Learned estimates of DFT results for possibly hypothetical materials

When Be12SnZn3 in Pmmm, No. 47 is calculated with ML-r²SCAN, the reflectance (650 nm) is 63.1 %.
When MgNi2Si in P63/mmc, No. 194 is calculated with ML-r²SCAN, the reflectance (650 nm) is 58.0 %.
We ran ML-r²SCAN on Co3Rh9RuSb3Tm4 in C2/m, No. 12 and found that its reflectance (650 nm) is 57.0 %.
When Sc6Ga2In in Immm is calculated with ML-r²SCAN, the reflectance (650 nm) is 55.7 %.
We ran ML-r²SCAN on NiRu63 in Fmm2, No. 42 and found that its reflectance (650 nm) is 72.4 %.
We ran ML-r²SCAN on Hf7TiMnCuTe8O4 in P1 and found that its reflectance (650 nm) is 36.4 %.
We ran ML-r²SCAN on PdSbY2 in Amm2, No. 38 and found that its reflectance (650 nm) is 44.0 %.
We ran ML-r²SCAN on Al2In3Mg8 in Cmmm, No. 65 and found that its reflectance (650 nm) is 71.4 %.
We ran ML-r²SCAN on AgAu3Ba2Ga4 in P-4m2, No. 115 and found that its reflectance (650 nm) is 65.9 %.
When AuLi3Rh in P21/m, No. 11 is calculated with ML-r²SCAN, the reflectance (650 nm) is 59.7 %.
When Ir2Ni10Pd6Rh9Zr6 in Cc, No. 9 is calculated with ML-r²SCAN, the reflectance (650 nm) is 60.2 %.
When Mg3Hg3Sb2S in F-43m is calculated with ML-r²SCAN, the reflectance (650 nm) is 40.8 %.
When IrNbV in Imma, No. 74 is calculated with ML-r²SCAN, the reflectance (650 nm) is 60.3 %.
When NiCu4Au3 in I4/mmm is calculated with ML-r²SCAN, the reflectance (650 nm) is 70.2 %.
When La2CoCu in P4/mmm is calculated with ML-r²SCAN, the reflectance (650 nm) is 51.1 %.
When Ca8GeRh2 in Cm, No. 8 is calculated with ML-r²SCAN, the reflectance (650 nm) is 51.4 %.